# Output of a DFT surrogate (not calculations)

We ran ML-DFT-r2SCAN on TlInTaWO6 (Imm2, orthorhombic) and found that its estimated band gap is 0.00 eV.
When Zn8Fe19Ag (Cmmm, orthorhombic) is calculated with ML-DFT-r2SCAN, the estimated band gap is 0.00 eV.
When Y6CoAl2 (Imm2, orthorhombic) is calculated with ML-DFT-r2SCAN, the estimated band gap is 0.00 eV.
When Y6Er2ScCu2 (P4_122, tetragonal) is calculated with ML-DFT-r2SCAN (remark: 4f levels left out), the estimated band gap is 0.00 eV.